Machine-learning estimates, not calculations

BaSnO3(100) (Pm-3m) with a NbIr(101) (P4/mmm) overlayer was studied in ML-estimated r²SCAN+rVV10 (remark: this method failed a lab check: work of separation), where its work of interfacial separation equals 3.02 J/m^2.
P4/mmm FePt(001) on Fm-3m Co2MnSn(110) was studied in ML-estimated r²SCAN+rVV10, where its work of interfacial separation equals 4.42 J/m^2.
BaNiO3(10-10) (P6_3/mmc) with a ZnPtF6(01-12) (R-3) overlayer was studied in ML-estimated r²SCAN+rVV10, where its work of interfacial separation equals 0.92 J/m^2.
SrPd5(11-21) (P6/mmm) with an Ir(111) (Fm-3m) overlayer was studied in ML-estimated r²SCAN+rVV10, where its work of interfacial separation equals 3.56 J/m^2.